Machine-learning estimates, not calculations

With ML-predicted HSE06, we obtain for Y substituting for Hf paired with an extra N atom between lattice sites at nearest-neighbour distance in monoclinic HfO2 a binding energy with pair and constituents neutral of 2.6 eV. Calculations on a complex of Ge replacing an Al atom and P substituting for Al in wurtzite AlN with ML-HSE06 yield a binding energy (attraction positive) for Ge_Al(+1) + P_Al(+2) → Ge_Al–P_Al(+3) of -1.1 eV. Calculations on Ga substituting for Mo and the Cu_Mo substitutional defect side by side in molybdenite (MoS2) (space group P63/mmc) with estimated HSE06 (remark: shallow levels aren't counted) yield a transition level above valence band (0/-1) of 0.28 eV. Calculations on Zr at a Si site next to a vacancy on the Si site in zinc-blende SiGe (an ordered alloy) with estimated HSE06 yield a charge-conserving binding energy for Zr_Si(0) + v_Si(-2) → Zr_Si–v_Si(-2) of 0.46 eV. Calculations on a vacancy left by a missing Si atom directly beside B on the Si sublattice in beta-Si3N4 with ML-predicted HSE06 yield a charge-conserving binding energy for B_Si(-1) + v_Si(-4) → B_Si–v_Si(-5) of -1.72 eV. Calculations on the S_Si-Cu_i complex in 4H-SiC with ML-estimated HSE06 yield a binding energy associated with S_Si(+2) + Cu_i(+1) → S_Si–Cu_i(+3) of -0.87 eV. Calculations on As at a substitutional site adjacent to vanadium at a substitutional site in germanium with surrogate HSE06 yield a binding energy of the complex (neutral defects, energy cost of separating the pair) of 1.43 eV. Calculations on the Be-on-Sc substitution in the first coordination shell of a single Ba atom replacing Sc in C-type Sc2O3 with estimated HSE06 yield a complex binding energy with E_F at mid-gap of 0.56 eV. Calculations on the As_Ga-Sn_Ga complex in wurtzite GaN with ML-predicted HSE06 yield an energy released by the reaction As_Ga(+2) + Sn_Ga(+1) → As_Ga–Sn_Ga(+3) of -0.9 eV. With ML-predicted HSE06, we obtain for Sn on Si's site next to a vacancy of Si in α-quartz SiO2 a complex binding energy for total charge -4 of 1.31 eV. Calculations on a nearest-neighbor pair of a cobalt atom at an interstitial site and zinc substituting for aluminum in θ-Al2O3 (space group C2/m) with surrogate HSE06 yield a binding energy of the complex formed via Zn_Al(0) + Co_i(+2) → Zn_Al–Co_i(+2) of 0.64 eV. Calculations on Al on B's site next to Ge on B's site in bulk hexagonal BN with ML-predicted HSE06 yield a binding energy (positive if they attract) (Al_B(0) + Ge_B(+1) → Al_B–Ge_B(+1)) of 0.07 eV. With ML-estimated HSE06, we obtain for the 1NN complex of Cl at a site normally held by O with Na on the In sublattice in bixbyite In2O3 (space group Ia-3) (remark: shallow levels aren't counted) a ε(+1/0) − E_V of 0.6 eV. Calculations on a complex of an extra Mn atom between lattice sites and a single H interstitial at nearest-neighbour separation in diamond cubic Si (space group Fd-3m) with ML-estimated HSE06 (remark: shallow levels aren't counted) yield a ε(+1/0) referenced to the valence band edge of 0.67 eV. Calculations on the O_Zr-P_Zr complex in monoclinic ZrO2 with ML-HSE06 yield a pair binding energy for a Fermi level at the host's own trapped hole's level of 0.73 eV. With ML-estimated HSE06, we obtain for N on O's site next to interstitial C in anatase TiO2 a binding energy with pair and constituents neutral of 2.8 eV.